Estimated by a model fitted to DFT

formula, symmetry, system, functional, remark, result
monoclinic HfO2, P21/c, Te at an O site next to a vacant O site, ML-estimated HSE06, shallow levels aren't counted, energy of the -1/-2 transition above the valence band top 5.26 eV
Cu2O, Pn-3m, "Sn_int in charge state +4, cuprite", ML-predicted HSE06, -, migration energy 1.08 eV
zinc-blende GaAs, -, Ta_Ga-V_As pair, surrogate HSE06, -, binding energy of the complex formed via Ta_Ga(+2) + v_As(-1) → Ta_Ga–v_As(+1) 1.32 eV
wurtzite GaN, P63mc, Nb on Ga's site next to Si on Ga's site, ML-HSE06, -, pair binding energy (Nb_Ga(+2) + Si_Ga(+1) → Nb_Ga–Si_Ga(+3)) -0.84 eV
Si-I, -, extra Ni atom between lattice sites with the Au-on-Si substitution as its nearest neighbour, ML-estimated HSE06, shallow levels aren't counted, transition level above valence band (+1/0) 0.2 eV
α-Al2O3, -, N-on-O substitution as a nearest neighbour of B at a site normally held by Al, surrogate HSE06, shallow levels aren't counted, transition level above valence band (+3/+1) 1.74 eV
4H-SiC, -, nearest-neighbour pair of Ti occupying one C site and the S-on-C substitution, ML-HSE06, shallow levels aren't counted, depth of the +2/+1 level below the CBM 0.87 eV
alpha-quartz GeO2, -, 1NN complex of one As atom in place of a host O atom with Mg occupying one Ge site, surrogate HSE06, -, binding energy (positive if they attract) (As_O(+1) + Mg_Ge(-1) → As_O–Mg_Ge(0)) 3.57 eV
monoclinic ZrO2, P21/c, complex of Be on the Zr site and an O interstitial, ML-HSE06, shallow levels aren't counted, transition level above valence band (0/-2) 1.92 eV
A-type La2O3, -, Mg on La's site next to Si on La's site, ML-HSE06, -, binding energy (Fermi level at mid-gap) 0.38 eV
zinc-blende GaP, F-43m, Ca_Ga substitutional defect immediately neighbouring Mg substituting for Ga, ML-estimated HSE06, -, equilibrium binding energy at mid-gap -0.38 eV
β-Si3N4, -, B on Si's site next to Re on Si's site, estimated HSE06, -, fixed-charge binding energy for B_Si(-1) + Re_Si(-2) → B_Si–Re_Si(-3) -0.72 eV
InGaZnO4, P2/m, "migration of interstitial sulfur, ordered crystalline, charge -2", ML-estimated r2SCAN, -, kinetic barrier to long-range diffusion 1.15 eV
α-quartz SiO2, -, substitutional Be on the Si site and N occupying one O site on neighbouring sites, estimated HSE06, -, pair binding energy at total charge 0 2.83 eV
β-Ga2O3, -, As occupying one Ga site with Zr at a site normally held by Ga as its nearest neighbour, ML-estimated HSE06, -, binding energy (positive if they attract) (between neutral defects) 0.21 eV
h-BN, P63/mmc, Ge_B-Na_i pair, ML-estimated HSE06, -, pair binding energy at total charge -2 1.43 eV
BeO, P63mc, "Re on the Be site paired with a Be vacancy carrying total charge +1, wurtzite", ML-estimated r2SCAN, -, energy barrier for diffusion (excluding formation) 2.88 eV
diamond (C), -, Ag occupying one C site adjacent to a single Cr interstitial, surrogate HSE06, -, binding energy (positive if they attract) (Fermi level at the valence band's top) 2.43 eV
wurtzite AlN, -, interstitial nickel beside iron in place of one aluminum atom, ML-predicted HSE06, shallow levels aren't counted, transition level above valence band (0/-1) 3.43 eV
BAs, -, "H_i, q = +1, zinc-blende", ML-predicted HSE06, -, rate-limiting migration barrier 0.66 eV
cubic Y2O3, -, N on O's site next to P on O's site, ML-estimated HSE06, -, binding energy (positive if they attract) (N_O(0) + P_O(+2) → N_O–P_O(+2)) 2.81 eV
"hafnon, HfSiO4", -, Sc_Si substitutional defect adjacent to one Fe atom in place of a host Hf atom, ML-estimated HSE06, -, binding energy of the pair in charge state +1 0.84 eV
In2O3, Ia-3, "interstitial Ge diffusion, bixbyite, charge +2", ML-estimated r2SCAN, -, migration barrier 1.23 eV
rhombohedral YOF, -, interstitial Pd atoms carrying total charge +1, ML-estimated HSE06, -, migration barrier 1.59 eV